Formula; Theory; Result
orthorhombic Ca₂Sn(101)/orthorhombic GeS(100) stack, coincidence cell 2; ML-r2SCAN+rVV10 with HSE06 band edges; barrier height for holes going from Ca₂Sn to GeS 1.00 eV
orthorhombic RbO(011)/tetragonal Bi₂O₂Te(101) stack; ML-r2SCAN+rVV10 with HSE06 band edges; barrier height for holes going from RbO to Bi₂O₂Te -0.35 eV
hexagonal BeO(11-20)/CdSb-type ZnAs(100) stack; ML-r2SCAN+rVV10 with HSE06 band edges; barrier height for holes going from BeO to ZnAs -3.86 eV
R-3m Ge4As2Te7(0001) on R-3m Bi2Te2Se(0001), fit 2; ML-r2SCAN+rVV10 with HSE06 band edges; barrier height for holes going from Ge₄As₂Te₇ to Bi₂Te₂Se 0.81 eV